A fitted model's guesses for known or invented materials

Task: estimate the ML-r2SCAN result for orthorhombic BaCuCrS3 (space group No. 63) (at 300 K).
Answer: phonon thermal conductivity of the isotopically pure crystal 3.6 W/(m·K)

Q: What does ML-r2SCAN give for orthorhombic La5BiC4O17 (space group No. 40)?
A: The ε∞ (r2SCAN) is 3.71.

Task: estimate the ML-r2SCAN with HSE06 band edges result for a nitrogen-for-oxygen substitution (NO) in tetragonal ZrGeO4 (zirconium germanate) (space group No. 88) (remark: further charges may be stable).
Answer: trap level Et − Ev (+/0) 1.40 eV

Task: estimate the ML-r2SCAN result for orthorhombic Lu2CaS4 (space group No. 62).
Answer: isotopically pure average lattice thermal conductivity at 300 K (r2SCAN, BTE) 3.4 W/(m·K)

Q: What does ML-r2SCAN with HSE06 band edges give for the TaPt3/Si(111) interface (remark: this method failed a lab check)?
A: The n-type SBH is 0.68 eV.

Q: What does ML-HSE06 give for thortveitite-type cobalt pyrophosphate?
A: The clamped-ion dielectric permittivity ε(∞) is 3.07.

Q: What does ML-r2SCAN give for monoclinic Hf2TiSnO8 (space group No. 3)?
A: The effective hole mass is 3.5 m0.

Task: estimate the ML-r2SCAN on a learned potential's paths result for In migration by the vacancy mechanism in Rb6In4SiC10 (space group P63mc) (charge: 3, path: the easiest).
Answer: Em 1.17 eV